According to ML-r2SCAN, the Cu host with Se solute at T = 500 K has a free energy of grain boundary segregation of -0.83 eV.

At the ML-r2SCAN level, Bi dissolved in Co (hcp) at 900 K shows a free energy of grain boundary segregation of -0.94 eV.

According to ML-r2SCAN, the W host with S solute at T = 550 K has a free energy of grain boundary segregation of -2.93 eV.

According to ML-r2SCAN, the Cu host with Bi solute at T = 900 K has a free energy of grain boundary segregation of -1.00 eV.

According to ML-r2SCAN, the Cu host with Bi solute at T = 400 K has a free energy of grain boundary segregation of -1.05 eV.

According to ML-r2SCAN, C dissolved in Co (hcp) at 800 K has a free energy of grain boundary segregation of -0.54 eV.

At the ML-r2SCAN level, the Rh host with Sc solute at T = 900 K shows a free energy of grain boundary segregation of -0.43 eV.

According to ML-r2SCAN, Sc in Au at 800 K has a free energy of grain boundary segregation of -0.14 eV.